Machine-learning estimates, not calculations

## hexagonal BN, Cu_B-Sr_B pair
ML-HSE06 results
binding energy (positive if they attract) (between neutral defects): 2.29 eV

## InGaZnO4 in P2/m, Al occupying one Ga site directly beside the Ba_Ga substitutional defect, an ordered alloy
ML-estimated HSE06 results
binding energy in the neutral charge state: 0.21 eV

## anatase TiO2, complex of Mg substituting for Ti and Zr in place of one Ti atom
surrogate HSE06 results
binding energy (positive if they attract) (between neutral defects): 0.06 eV

## m-HfO2, substitutional As on the O sublattice paired with Mg in place of one Hf atom
ML-estimated HSE06 results
complex binding energy for total charge +1: 3.1 eV

## alpha-Al2O3, germanium replacing an aluminum atom next to a W_Al substitution
estimated HSE06 results
stabilization energy of the pair in Ge_Al(0) + W_Al(0) → Ge_Al–W_Al(0): 0.97 eV

## β-Ga2O3, nearest-neighbor pair of a W atom occupying a Ga site and a Fe atom occupying a Ga site
ML-predicted HSE06 results
pair binding energy at total charge +3: -0.02 eV

## HfZrO4 in Pc, empty Zr lattice site as a nearest neighbour of substitutional Mg on the Zr site, an ordered alloy
estimated HSE06 results
reaction energy gain for Mg_Zr(-1) + v_Zr(0) → Mg_Zr–v_Zr(-1): 1.24 eV

## 4H-SiC, complex formed by vanadium on the C site and Ca on the C site
ML-hybrid DFT (HSE06) results
binding energy for Ca_{C}⁻¹ + vanadium_{C}⁰ ⇌ (Ca_{C}-vanadium_{C})⁻¹ (energy cost of separating the pair): 1.57 eV

## rock-salt MgO, C on O's site next to interstitial N
ML-estimated HSE06 results
binding energy (positive if they attract) (C_O(0) + N_i(-1) → C_O–N_i(-1)): 1.65 eV

## zinc-blende ZnS, nearest-neighbor pair of Y substituting for Zn and C on the S site
ML-HSE06 results
binding energy associated with C_S(-2) + Y_Zn(+1) → C_S–Y_Zn(-1): 1.49 eV

## zinc-blende InP, nearest-neighbor pair of a F_i interstitial and Ba at an In site
ML-HSE06 results
fixed-charge binding energy for Ba_In(-1) + F_i(-1) → Ba_In–F_i(-2): 0.21 eV

## rhombohedral perovskite LaAlO3, Fe on La's site next to Nb on La's site
ML-estimated HSE06 results
binding energy of the pair in charge state +3: 0.14 eV

## bixbyite In2O3, 1NN complex of F on the O sublattice with the Se_O substitutional defect
ML-estimated HSE06 results
E_B (neutral): 0.18 eV

## orthorhombic Si2N2O, nearest-neighbour configuration of F at a site normally held by O and a single K atom replacing Si
ML-HSE06 results
binding energy (positive if they attract) (F_O(-1) + K_Si(-3) → F_O–K_Si(-4)): -0.11 eV

## wurtzite ZnO in P63mc, N on the O site beside a F_O substitution
ML-predicted HSE06 results
binding energy, neutral complex from neutral partners: 1.72 eV

## zircon, ZrSiO4, Ga substituting for Zr beside Be in place of one Zr atom
ML-estimated HSE06 results
complex binding energy, Be_Zr(0) + Ga_Zr(-1) → Be_Zr–Ga_Zr(-1): 0.73 eV

## monoclinic ZrO2, Co atom at an interstitial site next to an extra, interstitial Fe atom
surrogate HSE06 results
binding energy (positive if they attract) (Co_i(+2) + Fe_i(+1) → Co_i–Fe_i(+3)): -0.16 eV

## rutile SnO2 in P42/mnm, Mg on Sn's site next to Ta on Sn's site
ML-estimated HSE06 results
binding energy (positive if they attract) (Mg_Sn(-2) + Ta_Sn(+1) → Mg_Sn–Ta_Sn(-1)): 1.31 eV

## α-quartz SiO2 in P3221, Be substituting for Si next to a C atom at an interstitial site
ML-estimated HSE06 results
binding energy of the pair in charge state +2: 4.23 eV

## hexagonal GaN, Hf_Ga substitution next to tungsten replacing a gallium atom
ML-estimated HSE06 results
pair binding energy (Hf_Ga(+1) + W_Ga(+2) → Hf_Ga–W_Ga(+3)): -0.77 eV

## hexagonal La2O3, Sn_La-Zn_La complex
estimated HSE06 results
binding energy with the Fermi level at the conduction band's bottom: -0.59 eV